amorphous Si₀.₃B₀.₀₄C₀.₅₅H₀.₁₁ (2.181 g/cc)
functional: ML-r2SCAN+rVV10
remark: a learned potential made the glass
E: 170 GPa

amorphous Si₀.₃₅N₀.₄₆H₀.₁₉ (2.553 g/cc)
functional: ML-r2SCAN+rVV10
remark: a learned potential made the glass
E: 178 GPa

amorphous Co₅₄Al₂₇P₁₉
functional: ML-r²SCAN
remark: a learned potential made the glass; the modulus is about 15% above a fully relaxed glass's
E: 174 GPa

amorphous Si59Al41 oxynitride with 63% N
functional: ML-r2SCAN+rVV10
remark: a learned potential made the glass
E: 199 GPa

amorphous Si₀.₀₈C₀.₅₆H₀.₃₆ (1.787 g/cc)
functional: ML-r2SCAN+rVV10
remark: a learned potential made the glass
E: 91 GPa

amorphous Ta79Y21 oxide
functional: ML-r2SCAN+rVV10
remark: a learned potential made the glass
E: 94 GPa

amorphous La₂O₃-Li₂O (25 mol% Li₂O, balance La₂O₃)
functional: ML-r2SCAN+rVV10
remark: a learned potential made the glass
E: 74 GPa

amorphous B₂O₃-TiO₂ (34.2 mol% B₂O₃, balance TiO₂)
functional: ML-r2SCAN+rVV10
remark: a learned potential made the glass
E: 74 GPa

amorphous In48Ga24Sn21Si7 oxide
functional: ML-r2SCAN+rVV10
remark: a learned potential made the glass
E: 111 GPa

amorphous TiO₂/GeO₂/La₂O₃-doped TeO₂ (16.2 mol% TiO₂, 5.1 mol% GeO₂ and 1.5 mol% La₂O₃)
functional: ML-r2SCAN+rVV10
remark: a learned potential made the glass
E: 51.0 GPa

amorphous Si₀.₈₉Al₀.₁₁O₀.₂₃N₁.₁₄
functional: ML-r2SCAN+rVV10
remark: a learned potential made the glass
E: 231 GPa

amorphous Si55Li23Al22 oxide
functional: ML-r2SCAN+rVV10
remark: a learned potential made the glass
E: 74 GPa

amorphous Ca₈₈B₇Cu₅
functional: ML-r²SCAN
remark: a learned potential made the glass; the modulus is about 15% above a fully relaxed glass's
E: 18.2 GPa

amorphous Al47Ta27Y26 oxide
functional: ML-r2SCAN+rVV10
remark: a learned potential made the glass
E: 121 GPa

amorphous Al₂O₃-La₂O₃-Bi₂O₃-Y₂O₃ (33 mol% La₂O₃, 9 mol% Bi₂O₃ and 6 mol% Y₂O₃, balance Al₂O₃)
functional: ML-r2SCAN+rVV10
remark: a learned potential made the glass
E: 93 GPa

amorphous HfO₂-SiO₂-P₂O₅-Lu₂O₃ (22.5 mol% SiO₂, 11.2 mol% P₂O₅ and 7.1 mol% Lu₂O₃, balance HfO₂)
functional: ML-r2SCAN+rVV10
remark: a learned potential made the glass
E: 96 GPa

amorphous Zr₃₀Al₂₆N₂₅C₁₉ (2.525 g/cc)
functional: ML-r2SCAN+rVV10
remark: a learned potential made the glass
E: 193 GPa

amorphous Si43Hf36Lu21 oxide
functional: ML-r2SCAN+rVV10
remark: a learned potential made the glass
E: 97 GPa

amorphous Cu41Co42Al17
functional: ML-r²SCAN
remark: a learned potential made the glass; the modulus is about 15% above a fully relaxed glass's
E: 121 GPa

amorphous SiO₂-SnO₂-GeO₂ (33 mol% SnO₂ and 19 mol% GeO₂, balance SiO₂)
functional: ML-r2SCAN+rVV10
remark: a learned potential made the glass
E: 68 GPa

amorphous Te₅₁Si₁₉S₁₆B₁₄
functional: ML-r2SCAN+rVV10
remark: a learned potential made the glass
E: 17.6 GPa

amorphous Zn50In45W5 oxide
functional: ML-r2SCAN+rVV10
remark: a learned potential made the glass
E: 99 GPa

amorphous Al80Ti20 oxynitride with 50% N
functional: ML-r2SCAN+rVV10
remark: a learned potential made the glass
E: 185 GPa

amorphous In₂O₃-GeO₂-Ga₂O₃ (40 mol% GeO₂ and 7.2 mol% Ga₂O₃, balance In₂O₃)
functional: ML-r2SCAN+rVV10
remark: a learned potential made the glass
E: 100 GPa